Approximate values from a learned model for possibly hypothetical materials (not simulated directly):

ML-r2SCAN+rVV10 run on ZrAsTe3 homobilayer (remark: this method failed a lab check) finished: interlayer separation energy = 0.33 J m⁻²